Calculated results with some random noise added

approximate HSE06 run on ferroelectric orthorhombic HfO2, V_O defect in the first coordination shell of N at a site normally held by O (remark: a level of N_O–v_O may be missing) finished: binding energy (positive if they attract) (N_O(-1) + v_O(-2) → N_O–v_O(-3)) = -0.09 eV
approximate HSE06 run on wurtzite AlN, nearest-neighbour pair of the N monovacancy and the Be-on-Al substitution finished: thermodynamic charge transition level (+1/0) from the valence band = 1.99 eV